Machine-learning estimates, not calculations

[estimated r2SCAN+rVV10] P6_3/mmc Ru(0001) covered by P6/mmm BaAg5(11-21): W_sep = 2.56 J m⁻²
[estimated r2SCAN+rVV10] Ibam SiSe2(010) covered by P6_3mc InN(10-10): W_sep = 0.36 J m⁻²
[estimated r2SCAN+rVV10] Imma NiFe2O4(100) [spinel (110)] covered by Pa-3 PdAs2(110) (remark: this method failed a lab check: work of separation): W_sep = 1.44 J m⁻²
[estimated r2SCAN+rVV10] Pna2_1 BiInO3(110) covered by Fm-3m ScSb(100) (remark: this method failed a lab check: work of separation): W_sep = 0.99 J m⁻²
[estimated r2SCAN+rVV10] TiN(001) on Sr-ended SrVO3(001) (cubic perovskite structure) (remark: this method has passed no lab check, and failed one on pairs that react): W_sep = 0.93 J m⁻²
[estimated r2SCAN+rVV10] P6/mmm LaGa2(0001) covered by Pm-3m RuAl(111): W_sep = 4.9 J m⁻²
[estimated r2SCAN+rVV10] P6/mmm YSi2(10-10) on P63/mmc Ru(10-11): W_sep = 4.21 J m⁻²
[estimated r2SCAN+rVV10] P-3m1 Ge2Sb2Te5(0001) covered by P6_3/mmc WS2(0001): W_sep = 0.27 J m⁻²
[estimated r2SCAN+rVV10] P6_3/mmc ZrNi3(0001) covered by Fm-3m Ni(111): W_sep = 4.29 J m⁻²
[estimated r2SCAN+rVV10] I4/mcm Nb5Ge3(110) covered by P-6m2 ZrTe(11-20): W_sep = 2.35 J m⁻²
[estimated r2SCAN+rVV10] Fm-3m BaO(100) on Pm-3m SrZrO3(100): W_sep = 0.9 J m⁻²
[estimated r2SCAN+rVV10] F-43m BeTe(110) covered by P-3m1 HfTe2(0001) (remark: this method failed a lab check: work of separation): W_sep = 0.19 J m⁻²